trigonal CaO₂H₂(0001) grown on orthorhombic Au₂O₃(100) / ML-r²SCAN+rVV10 with HSE06 band edges / valence band step from Au₂O₃ to CaO₂H₂ -0.60 eV
Pbcm CaNb2O4(100) on C2/m Ga2O3(100) / ML-r²SCAN+rVV10 with HSE06 band edges / valence band step from Ga₂O₃ to CaNb₂O₄ 3.96 eV
rhombohedral TlBiTe₂(0001) grown on orthorhombic SrZnO₂(001) / ML-r²SCAN+rVV10 with HSE06 band edges / valence band step from SrZnO₂ to TlBiTe₂ 2.31 eV
α-GaGeTe(0001) grown on rhombohedral CaMgC₂O₆(101̄1) / ML-r²SCAN+rVV10 with HSE06 band edges / valence band step from CaMgC₂O₆ to GaGeTe 3.32 eV
tetragonal PrSF(001) grown on tetragonal ZnGa₂S₄(100) / ML-r²SCAN+rVV10 with HSE06 band edges (remark: 4f levels left out) / valence band step from ZnGa₂S₄ to PrSF 0.57 eV
rhombohedral Bi₂Se₃(0001) grown on orthorhombic LaGaO₃(110) / ML-r²SCAN+rVV10 with HSE06 band edges / valence band step from LaGaO₃ to Bi₂Se₃ 1.39 eV
rhombohedral BaTiO₃(112̄0) grown on C-type Gd₂O₃(110) / ML-r²SCAN+rVV10 with HSE06 band edges (remark: 4f levels left out) / valence band step from Gd₂O₃ to BaTiO₃ -0.07 eV
rhombohedral CaSnF₆(011̄2) grown on tetragonal Ca₄As₂O(001) / ML-r²SCAN+rVV10 with HSE06 band edges / valence band step from Ca₄As₂O to CaSnF₆ -6.76 eV
rhombohedral MgB₉N(101̄1) grown on orthorhombic SiSe₂(110) / ML-r²SCAN+rVV10 with HSE06 band edges / valence band step from SiSe₂ to MgB₉N 1.48 eV
Amm2 BaTiO3(100) on P-3m1 BaMg2As2(0001) / ML-r²SCAN+rVV10 with HSE06 band edges / valence band step from BaMg₂As₂ to BaTiO₃ -3.05 eV
hexagonal AlN(101̄0) grown on chalcopyrite CuBS₂(103) / ML-r²SCAN+rVV10 with HSE06 band edges / valence band step from CuBS₂ to AlN -1.30 eV
trirutile MgSb₂O₆(100) grown on tetragonal Sr₃Ti₂O₇(001), fit 2 / ML-r²SCAN+rVV10 with HSE06 band edges / valence band step from Sr₃Ti₂O₇ to MgSb₂O₆ -2.95 eV
P-3m1 Nd2O3(01-11) on P2/c ScTaO4(010) / ML-r²SCAN+rVV10 with HSE06 band edges (remark: 4f levels left out) / valence band step from ScTaO₄ to Nd₂O₃ 1.03 eV
cubic KCl(100) grown on orthorhombic BiTaO₄(110) / ML-r²SCAN+rVV10 with HSE06 band edges / valence band step from BiTaO₄ to KCl -0.23 eV
P-3m1 La2O3(0001) on R-3m Bi2Se3(0001) / ML-r²SCAN+rVV10 with HSE06 band edges / valence band step from Bi₂Se₃ to La₂O₃ -0.63 eV
orthorhombic PdF₄(010) grown on rhombohedral MgB₉N(101̄1) / ML-r²SCAN+rVV10 with HSE06 band edges / valence band step from MgB₉N to PdF₄ -1.44 eV
rhombohedral CaCN₂(011̄2) grown on tetragonal SnO₂(101), fit 2 / ML-r²SCAN+rVV10 with HSE06 band edges / valence band step from SnO₂ to CaCN₂ 1.53 eV
cubic SnF₃(110) grown on hexagonal perovskite Ba₅Nb₄O₁₅(0001) / ML-r²SCAN+rVV10 with HSE06 band edges / valence band step from Ba₅Nb₄O₁₅ to SnF₃ -0.76 eV
Fm-3m LiF(100) on P-43n Ag3PO4(100) / ML-r²SCAN+rVV10 with HSE06 band edges / valence band step from Ag₃PO₄ to LiF -3.08 eV
orthorhombic BaPdS₂(110) grown on tetragonal SrMoO₄(001), fit 2 / ML-r²SCAN+rVV10 with HSE06 band edges / valence band step from SrMoO₄ to BaPdS₂ 3.74 eV
B1 KI(100) grown on 4H SiC(101̄0) / ML-r²SCAN+rVV10 with HSE06 band edges / valence band step from SiC to KI -1.06 eV
cubic SrF₂(110) grown on cubic BaS(100) / ML-r²SCAN+rVV10 with HSE06 band edges / valence band step from BaS to SrF₂ -4.52 eV
hexagonal Si₃N₄(112̄0) grown on tetragonal BiOCl(001) / ML-r²SCAN+rVV10 with HSE06 band edges / valence band step from BiOCl to Si₃N₄ 1.16 eV
P3121 Te(10-10) on P-3m1 Mg3Sb2(10-11) / ML-r²SCAN+rVV10 with HSE06 band edges / valence band step from Mg₃Sb₂ to Te -0.32 eV
cubic K₂Se(111) grown on tetragonal SnO₂(101) / ML-r²SCAN+rVV10 with HSE06 band edges / valence band step from SnO₂ to K₂Se 2.31 eV
hexagonal Na₃P(0001) grown on rhombohedral RbLaS₂(0001) / ML-r²SCAN+rVV10 with HSE06 band edges / valence band step from RbLaS₂ to Na₃P 2.21 eV
hexagonal MoSe₂(0001) grown on monoclinic ScNbO₄(010) / ML-r²SCAN+rVV10 with HSE06 band edges / valence band step from ScNbO₄ to MoSe₂ 2.57 eV
R-3 MgTiO3(0001) on I-42m Cu2HgGeTe4(103) / ML-r²SCAN+rVV10 with HSE06 band edges / valence band step from Cu₂HgGeTe₄ to MgTiO₃ -2.67 eV
C-type Tm₂O₃(110) grown on orthorhombic MoO₃(100) / ML-r²SCAN+rVV10 with HSE06 band edges (remark: 4f levels left out) / valence band step from MoO₃ to Tm₂O₃ 2.08 eV
cubic Si(110) grown on hexagonal WS₂(0001), fit 2 / ML-r²SCAN+rVV10 with HSE06 band edges / valence band step from WS₂ to Si 0.01 eV
cubic Si(111) grown on cubic SnTe(100), fit 2 / ML-r²SCAN+rVV10 with HSE06 band edges / valence band step from SnTe to Si -0.64 eV
cubic CdSe(111)A grown on tetragonal CuGaS₂(110), fit 2 / ML-r²SCAN+rVV10 with HSE06 band edges / valence band step from CuGaS₂ to CdSe -0.21 eV